A fitted model's guesses for known or invented materials:

[ML-r²SCAN+rVV10 and r²SCAN] K5LiBr6 (C2/m, no. 12): sum of infrared (IR) band intensities = 1124 km/mol
[ML-r²SCAN+rVV10] Zn8H20Br2BiO6 (P-1): frequency of the highest longitudinal optical (LO) mode at the Γ point = 3431 cm^-1
[ML-DFT-r2SCAN] Ag5Au3 (I-4m2, no. 119): formation energy E_f calculated with spin–orbit coupling (SOC) = 0.0 eV atom⁻¹
[ML-r²SCAN and r²SCAN+rVV10] Y2H4ClO4F (Pc, no. 7): optical refractive index = 1.8
[ML-DFT-r2SCAN] SrYPt5Sn2 (P4/nmm, no. 129): resistivity scaling figure of merit ρλ for the best axis = 18 ×10⁻¹⁶ Ω m²
[ML-r²SCAN+rVV10] Zr2SiSe (Cmcm, no. 63): ε_2^inter(0.75 eV) = 34
[ML-DFT-r2SCAN] CrNb2Rh (Ama2): optical absorption per unit volume of a small spherical particle in water between 400 and 700 nm = 10 μm²/μm³
[ML-r²SCAN+U] Li2MnF4 (Pmmn, no. 59): slope of ln(magnetic moment) vs. ln(volume) = 0.0